Machine-learning estimates, not calculations

| Crystal | Method | Remark | Result |
|---|---|---|---|
| YF3(010)/Sr(001) interface | ML-predicted r2SCAN+rVV10 | this method failed a lab check: a work of adhesion's change between two substrates | ideal work of separation (W_sep) 0.5 J/m^2 |
| hexagonal LiPd(0001) on orthorhombic ZrGe(001) | ML-predicted r2SCAN+rVV10 | - | separation work 2.6 J/m^2 |
| Pm-3m MgAu(100) on Fm-3m Al(110) | ML-predicted r2SCAN+rVV10 | - | separation work 2.3 J/m^2 |
| Fm-3m ZrN(100) on I41/amd MoB(001) | ML-predicted r2SCAN+rVV10 | - | separation work 3.7 J/m^2 |
| Pm-3m ZrRu(100) on Fm-3m Mg2Si(111) | ML-predicted r2SCAN+rVV10 | this method failed a lab check: work of separation | separation work 3.4 J/m^2 |
| cubic Cu(100) on hexagonal MoP(10-11) | ML-predicted r2SCAN+rVV10 | - | separation work 3.3 J/m^2 |
| orthorhombic Ta3N5(110) on monoclinic BiO2(100) | ML-predicted r2SCAN+rVV10 | - | separation work 1.1 J/m^2 |
| IrO2(100)/Sb(0001) interface | ML-predicted r2SCAN+rVV10 | this method has passed no lab check, and failed one on pairs that react | ideal work of separation (W_sep) 1.3 J/m^2 |
| P63mc InN(11-20) on I-43m Li3NbO4(100) | ML-predicted r2SCAN+rVV10 | - | separation work 0.8 J/m^2 |
| cubic CsPbF3(110) on cubic GaP(110) | ML-predicted r2SCAN+rVV10 | - | separation work 0.5 J/m^2 |
| tetragonal ZrH2(101) on tetragonal MoO2(100) | ML-predicted r2SCAN+rVV10 | - | separation work 1.9 J/m^2 |
| cubic PdAs2(110) on hexagonal AlB2(10-11) | ML-predicted r2SCAN+rVV10 | - | separation work 1.9 J/m^2 |